Note: every value here is a machine-learned estimate of the named method's result; none was calculated or measured. Some random noise has been added.

With the estimated HSE functional, the association energy (> 0 is attractive) for neutral pair from neutral constituents for interstitial C neighboring interstitial Au in germanium works out to 1.60 eV.
Modelling the As_Si substitutional defect sitting between the Ti3Ir (relaxed from COD 1537950) film and the Si(110) surface (remark: an idealized interface) with estimated r²SCAN, one finds that the segregation energy is about -0.93 eV.
Note on a pair made of a W interstitial and a substitutional Ga impurity at the In site (W_{i}–Ga_{In}) in bixbyite diindium trioxide: pairing energy for neutral defects (> 0 is attractive) with estimated HSE is 1.3 eV.
The table lists the estimated HSE pairing energy (neutral pair from neutral constituents, energy cost of separating the pair) for C substituting for O complexed with a Mn interstitial defect ($\mathrm{C_{O}}$–$\mathrm{Mn_{i}}$) in zinc monoxide (ZnO) as 3.9 eV.
If estimated r²SCAN is used for ThO2(110) covered first with 5.4e14 Mn atoms per square centimetre and then with Ga(010) (remark: not checked against measurements), the resulting work of adhesion (energy per area to part the interface into relaxed surfaces, leaving the impurity where the energy is lower) is 0.5 J/m^2.
In the case of an interstitial Ru atom at an interface site in the HfGe/SiGe(001) stack (remark: an idealized interface), the interface segregation energy (referenced to the dopant inside the semiconductor, negative if the best interface site attracts it) from estimated r²SCAN is about -2.3 eV.
For the relaxed separation energy per unit area of the interface between Au(001) and WB(112) containing F at 11.7 atoms per nm² (remark: this method has passed no lab check, and failed one on pairs that react), estimated r²SCAN+rVV10 yields 0.35 J/m^2.
